Estimates, from a fitted model

ML-estimated point of fusion [kelvin]
Mo5Pt: 2144
SOF2: 164
Rb2HgI4: 635
NiZn6MgGe4: 803
Sr3.84Ba0.16Ta2O9: 2158
LuIn0.05Ga2.95 (Pm-3m): 1206
Rh2Cu (I4/mmm): 1582
NiV2O2F8: 683